Surrogate-model predictions

Crystal; Functional; Remark; Ideal work of separation (W_sep) [J m⁻²]
R-3 Ba2BiSbO6(01-12) on Fm-3m LaN(100); ML-estimated r²SCAN+rVV10; -; 0.6
P6/mmm LaGa2(10-11) on F-43m NiMnSb(100); ML-estimated r²SCAN+rVV10; -; 2.6
Fd-3m LaRu2(110) on Amm2 BaTiO3(010); ML-estimated r²SCAN+rVV10; this method failed a lab check: work of separation; 1.9
P63/mcm Hf5Ge3(10-10) on Pca21 CoAsS(010); ML-estimated r²SCAN+rVV10; this method failed a lab check: work of separation; 3.1
P4132 Ta3Al2C(100) on P-3m1 PtTe2(0001); ML-estimated r²SCAN+rVV10; -; 1.6
Pm-3m TbZn(100) on Cmce KO(110); ML-estimated r²SCAN+rVV10; this method failed a lab check: work of separation; 2.7
P-4m2 Ga2AsP(100) [zincblende (110)] on F-43m AlAs(110); ML-estimated r²SCAN+rVV10; -; 2
Pm-3m SrZrO3(110) on I-42d MgSiAs2(101); ML-estimated r²SCAN+rVV10; -; 1.1
I4/mcm Nb5Ge3(211) on P4/nmm Ba2OTe(001); ML-estimated r²SCAN+rVV10; this method failed a lab check: work of separation; 0.7
C2/m TaAs2(10-1) on Cmcm Hf3AlN(010); ML-estimated r²SCAN+rVV10; -; 3.9
R-3 Mo3Te4(01-12) on P63mc CdS(11-20); ML-estimated r²SCAN+rVV10; this method failed a lab check: work of separation; 0.3
Pm-3m ScRh3(110) on R-3m Bi(01-12); ML-estimated r²SCAN+rVV10; -; 2.8